# A fitted model's guesses for known or invented materials (not simulated directly)

At the ML-DFT-r2SCAN level, Cu3Si (#223) shows a solar absorptance α_s (opaque) of 37.9 %.
According to ML-DFT-r2SCAN, Ge2NiPt (#31) has a solar absorptance α_s (opaque) of 44.2 %.
According to ML-DFT-r2SCAN, As4La3Pd2Pt2 (#71) has a solar absorptance α_s (opaque) of 53.5 %.
According to ML-DFT-r2SCAN, AuIr5Mg6Rh5Sc6Zn (#99) has a solar absorptance α_s (opaque) of 36.8 %.
According to ML-DFT-r2SCAN, Al6Ca3Pd5 (#59) has a solar absorptance α_s (opaque) of 31.0 %.
At the ML-DFT-r2SCAN level, In5Sr2Ti3 (#115) shows a solar absorptance α_s (opaque) of 44.4 %.
According to ML-DFT-r2SCAN, P2S3SbTi6 (#12) has a solar absorptance α_s (opaque) of 45.8 %.
At the ML-DFT-r2SCAN level, Mg4ScSn5 (#123) shows a solar absorptance α_s (opaque) of 23.5 %.
At the ML-r2SCAN+rVV10 level, Zn2IrTe6 (P-31m) shows a solar absorptance α_s (opaque) of 41.5 %.
At the ML-DFT-r2SCAN level, CaNi4Pd (#216) shows a solar absorptance α_s (opaque) of 36.3 %.
At the ML-DFT-r2SCAN level, BIr6Si2 (#189) shows a solar absorptance α_s (opaque) of 42.2 %.
According to ML-r2SCAN+rVV10, InSe2Sn (#166) has a solar absorptance α_s (opaque) of 48.0 %.
At the ML-DFT-r2SCAN level, Ga4Ni5Pd2 (#10) shows a solar absorptance α_s (opaque) of 38.3 %.
According to ML-DFT-r2SCAN, Bi3Ca3Rh (#64) has a solar absorptance α_s (opaque) of 51.8 %.
According to ML-DFT-r2SCAN, Al7Au2La3 (#166) has a solar absorptance α_s (opaque) of 37.9 %.
At the ML-DFT-r2SCAN level, Ca2Ni3Sb2 (#51) shows a solar absorptance α_s (opaque) of 48.5 %.
According to ML-DFT-r2SCAN, RhSrZn (#62) has a solar absorptance α_s (opaque) of 44.2 %.
According to ML-DFT-r2SCAN, Al16CdMgNi7Zn6 (#148) has a solar absorptance α_s (opaque) of 35.3 %.
According to ML-DFT-r2SCAN, MnNiPtSe (#119) has a solar absorptance α_s (opaque) of 46.7 %.
According to ML-DFT-r2SCAN, Ir5Zn (#123) has a solar absorptance α_s (opaque) of 23.6 %.
According to ML-DFT-r2SCAN, B4CrW (#191) has a solar absorptance α_s (opaque) of 36.7 %.
According to ML-DFT-r2SCAN, AlCaDy (#62) has a solar absorptance α_s (opaque) of 43.8 %.
At the ML-DFT-r2SCAN level, Nb2NiCu (P4/mmm) shows a solar absorptance α_s (opaque) of 32.5 %.
According to ML-DFT-r2SCAN, La2NiCr3In2 (P3m1) has a solar absorptance α_s (opaque) of 46.1 %.